According to ML-r²SCAN+rVV10, C7H16B9Ir (Cc) has a mean electron mass of 6 m_e.